crystal; functional; remark; valence offset (film less substrate) [eV]
TiO2(100) [P42/mnm] deposited on SiO2(10-11) [P3221], lattice match 3; ML-r²SCAN+rVV10 with HSE06 band edges; -; 1.13
I-42d AgGaS2(101) on P31c Si3N4(10-10); ML-r²SCAN+rVV10 with HSE06 band edges; -; 0.84
Rb2S(111) [Fm-3m] deposited on BeO(10-10) [P63mc]; ML-r²SCAN+rVV10 with HSE06 band edges; -; 4.25
Immm RbO(011) on P63/mmc MoTe2(0001); ML-r²SCAN+rVV10 with HSE06 band edges; -; 0.17
R-3 CaSnO3(0001) on Fm-3m BaO(100); ML-r²SCAN+rVV10 with HSE06 band edges; -; -2.16
P63/mmc InGaO3(0001) on R-3m SrNiF6(10-10); ML-r²SCAN+rVV10 with HSE06 band edges; -; 2.45
MgI2(0001) [P-3m1] deposited on Li3NbO4(100) [I-43m]; ML-r²SCAN+rVV10 with HSE06 band edges; -; 0.69
Rb2HgO2(001) [I4/mmm] deposited on Cu2CdSnS4(001) [I-42m]; ML-r²SCAN+rVV10 with HSE06 band edges; -; -0.77
Cu3VS4(100) [P-43m] deposited on BaTiO3(11-20) [R3m], lattice match 2; ML-r²SCAN+rVV10 with HSE06 band edges; -; 1.81
Ba2SnO4(001) [I4/mmm] deposited on MgSc2S4(100) [Fd-3m]; ML-r²SCAN+rVV10 with HSE06 band edges; -; 0.06
AlInP2(001) [P-4m2] [zincblende (100)] deposited on TiS3(001) [P21/m]; ML-r²SCAN+rVV10 with HSE06 band edges; -; 0.45
ZnGa2O4(100) [Fd-3m] deposited on SrO(100) [Fm-3m]; ML-r²SCAN+rVV10 with HSE06 band edges; -; -1.71
Mg3Nb6O11(11-20) [P-3m1] deposited on ScAuSn(110) [F-43m]; ML-r²SCAN+rVV10 with HSE06 band edges; -; -0.82
Ba2HfS4(110) [I4/mmm] deposited on VFeSb(110) [F-43m]; ML-r²SCAN+rVV10 with HSE06 band edges; -; -1.31
Immm RbO(011) on Fm-3m Mg2Ge(111); ML-r²SCAN+rVV10 with HSE06 band edges; -; -1.54
TlInS2(0001) [P63/mmc] deposited on TeO3(12-32) [R-3c]; ML-r²SCAN+rVV10 with HSE06 band edges; -; 2.89
MoO3(100) [Pnma] deposited on CdSe(11-20) [P63mc]; ML-r²SCAN+rVV10 with HSE06 band edges; -; -2.68
Ag3AsS4(010) [Pmn21] deposited on AuBr(001) [P42/ncm]; ML-r²SCAN+rVV10 with HSE06 band edges; -; -0.25
BaF2(110) [Fm-3m] deposited on RbHoSe2(11-20) [R-3m], lattice match 2; ML-r²SCAN+rVV10 with HSE06 band edges; 4f levels left out; -5.08
R-3m RbErO2(0001) on P-3m1 Ge2Sb2Te5(0001); ML-r²SCAN+rVV10 with HSE06 band edges; 4f levels left out; -0.24
Cmc21 BaZnF4(010) on Fm-3m GeTe(100); ML-r²SCAN+rVV10 with HSE06 band edges; -; -4.92
Sr3SiO5(110) [P4/ncc] deposited on Cr2O3(01-12) [R-3c]; ML-r²SCAN+rVV10 with HSE06 band edges; -; 0.32
Cs2P3(100) [Fmmm] deposited on InP(110) [F-43m]; ML-r²SCAN+rVV10 with HSE06 band edges; -; 0.87
Fm-3m BaO(100) on Pm-3m KZnF3(110), fit 2; ML-r²SCAN+rVV10 with HSE06 band edges; -; 4.58